Properties predicted by machine learning for materials that may not exist.

ML-r2SCAN meta-GGA predicts that non-crystalline (Al2O3)0.61(B2O3)0.32(Bi2O3)0.07 (remark: a learned potential made the glass) has a DC dielectric constant of 8. ML-r2SCAN meta-GGA gives non-crystalline Si0.78Ca0.22O0.678N0.735 (remark: a learned potential made the glass) a DC dielectric constant of 9. ML-r2SCAN meta-GGA predicts that non-crystalline Si0.53Ca0.31B0.16O0.495N0.743 (remark: a learned potential made the glass) has a DC dielectric constant of 10. ML-r2SCAN meta-GGA predicts that non-crystalline TaO2.109N0.261 (remark: a learned potential made the glass) has a DC dielectric constant of 21.